Properties predicted by machine learning for materials that may not exist (not calculations):

We ran ML-r²SCAN with hybrid band edges on an amorphous Be0.8In0.2O1.1 gate dielectric on 4H-SiC (remark: a learned potential made the glass; this method failed a lab check) and found that its conduction band lineup (insulator measured from the semiconductor) is -0.24 eV.
We ran ML-r²SCAN with HSE06 band edges on interstitial O (O_i) in Li2SiO3 (lithium metasilicate) in Cmc21 (remark: further charges may be stable) and found that its (1+/0) CTL above the VBM is 1.10 eV.
When In on Si's site in Ca2SiO4 in Pnma (in the growth that favours it most) is calculated with ML-r²SCAN with HSE06 band edges (remark: further charges may be stable), the midgap formation energy is 1.37 eV.
We ran ML-r²SCAN+rVV10 with HSE06 band edges on a S-on-Br antisite (S_Br) in Rb2Al2InSb2S4Br13 in Ibam (remark: further charges may be stable) and found that its (0/1-) CTL above the VBM is 1.26 eV.
We ran ML-r²SCAN with HSE06 band edges on a F-on-O substitution (F_O) in strontium yttrium aluminum oxide (Sr6Y2Al4O15) in C2 (growth conditions most conducive to defect formation) (remark: further charges may be stable) and found that its midgap formation energy is -0.67 eV.
We ran ML-r²SCAN+rVV10 on ML GaS in contact with Zn(10-10) and found that its unrelaxed work of separation W_sep is 0.31 J m-2.
We ran ML-HSE06 on Sc2Sb12PtRuO24 in P1 and found that its predicted band gap Eg is 2.04 eV.
We ran ML-r2SCAN on Lu6Sn2Bi6Te3Se3S4 in P4/mbm and found that its predicted band gap Eg is 0.00 eV.
When the Na0.5K0.5TaO3/Pb0.5Ba0.5TiO3 heterojunction, coherently strained to (001)-oriented LaAl0.75Ga0.25O3 is calculated with an ML model of a dielectric-dependent hybrid with spin–orbit coupling (remark: this method failed a lab check), the conduction band lineup (second layer measured from the first layer) is -0.29 eV.
When O diffusion via vacancies in Ta3NiGeMo3O18 in P-1 (ion charge: -2, path: the easiest) is calculated with ML-r²SCAN+U on a learned potential's paths, the migration energy is 1.07 eV.
We ran ML-r²SCAN+rVV10 on Ag16Ga13Se37S34 glass (remark: a learned potential made the glass) and found that its Young's modulus is 28.4 GPa.
When the CoP/AlGaN2(000-1) interface is calculated with ML-r2SCAN, the interfacial energy per unit area (γ_int) is 1.73 J m-2.
We ran ML-r2SCAN on Sc2MgOs2 intermetallic in P4/mbm and found that its incompressibility is 130 GPa.
When gold gallium sulfide (AuGa3S6) in P21/m is calculated with ML-r2SCAN, the predicted band gap Eg is 0.19 eV.
We ran ML-r2SCAN on a (010) slab of Be26Si3P16 in C222 (from the bulk band edges) and found that its ionization potential (IP) is 4.62 eV.
When RbBaBiF6 in Cm is calculated with ML-r²SCAN+U, the incompressibility is 47.9 GPa.